Surrogate-model predictions (not calculations):

ML-r2SCAN+rVV10 with HSE06 band edges predicts that P6/mmm SrAg5(0001) on R-3m SmSI(0001) (remark: this method failed a lab check; 4f levels left out) has a ΦBn of 0.31 eV.
ML-r2SCAN+rVV10 with HSE06 band edges gives a film of Ni3P(100) on Ag2ZnSnS4(001) (remark: this method failed a lab check) a ΦBn of 0.26 eV.
ML-r2SCAN+rVV10 with HSE06 band edges gives I4/mcm Fe2B(001) on R-3m KLaO2(10-14) (remark: this method failed a lab check) a ΦBn of 2.06 eV.
ML-r2SCAN+rVV10 with HSE06 band edges gives a film of FeAl3Si2(110) on Ag3AsSe3(11-20) (remark: this method failed a lab check) a ΦBn of 0.98 eV.
ML-r2SCAN+rVV10 with HSE06 band edges predicts that a film of SrSn(010) on CdZnTe2(112) [zincblende (110)] (remark: this method failed a lab check) has a ΦBn of 0.45 eV.
ML-r2SCAN+rVV10 with HSE06 band edges predicts that a film of ScAl3(111) on AlAs(110) (remark: this method failed a lab check) has a ΦBn of 0.71 eV.
ML-r2SCAN+rVV10 with HSE06 band edges gives P42/mnm MoO2(100) on F-43m AlP(110) (remark: this method failed a lab check) a ΦBn of 1.11 eV.
ML-r2SCAN+rVV10 with HSE06 band edges predicts that a film of ScPt3(111) on Ca4Sb2O(001) (remark: this method failed a lab check) has a ΦBn of 0.44 eV.
ML-r2SCAN+rVV10 with HSE06 band edges predicts that a film of CaAg(111) on CuScO2(10-10) (remark: this method failed a lab check) has a ΦBn of 1.17 eV.
ML-r2SCAN+rVV10 with HSE06 band edges predicts that a film of PtAl(111) on MgSiAs2(110) (remark: this method failed a lab check) has a ΦBn of 0.91 eV.
ML-r2SCAN+rVV10 with HSE06 band edges predicts that a film of MoP2(010) on InSb(110) (remark: this method failed a lab check) has a ΦBn of -0.21 eV.
ML-r2SCAN+rVV10 with HSE06 band edges gives Fd-3m NdPt2(111) on Cmce Ba5Sb4(100) (remark: this method failed a lab check; 4f levels left out) a ΦBn of 0.33 eV.
ML-r2SCAN+rVV10 with HSE06 band edges gives a film of CuMnAs(100) on NaCl(100), lattice match 2 (remark: this method failed a lab check) a ΦBn of 2.41 eV.
ML-r2SCAN+rVV10 with HSE06 band edges predicts that a film of CoSn2(110) on Zn3P2(001) (remark: this method failed a lab check) has a ΦBn of 0.91 eV.
ML-r2SCAN+rVV10 with HSE06 band edges gives a film of NiGe(001) on AgScO2(01-12) (remark: this method failed a lab check) a ΦBn of 1.13 eV.
ML-r2SCAN+rVV10 with HSE06 band edges predicts that a film of HoS(100) on MgWO4(110) (remark: this method failed a lab check; 4f levels left out) has a ΦBn of 0.31 eV.
ML-r2SCAN+rVV10 with HSE06 band edges gives a film of CuAl(11-2) on Ca2Ge(001) (remark: this method failed a lab check) a ΦBn of 0.56 eV.
ML-r2SCAN+rVV10 with HSE06 band edges gives a film of Pd2B(110) on AgInO2(01-12) (remark: this method failed a lab check) a ΦBn of 0.13 eV.
ML-r2SCAN+rVV10 with HSE06 band edges gives a film of ThP(100) on Mg3P2(110) (remark: this method failed a lab check) a ΦBn of 0.33 eV.
ML-r2SCAN+rVV10 with HSE06 band edges predicts that a film of RuAl(110) on BaTi2O5(001) (remark: this method failed a lab check) has a ΦBn of 0.77 eV.
ML-r2SCAN+rVV10 with HSE06 band edges predicts that a film of V(110) on BaMg2Sb2(0001) (remark: this method failed a lab check) has a ΦBn of 0.08 eV.
ML-r2SCAN+rVV10 with HSE06 band edges gives a film of NbC(100) on ThOS(001) (remark: this method failed a lab check) a ΦBn of -0.29 eV.
ML-r2SCAN+rVV10 with HSE06 band edges gives a film of Ti2C(100) on MgF2(110), lattice match 3 (remark: this method failed a lab check) a ΦBn of 2.10 eV.
ML-r2SCAN+rVV10 with HSE06 band edges predicts that a film of Ti5Te4(110) on Ca2Si(001) (remark: this method failed a lab check) has a ΦBn of 0.64 eV.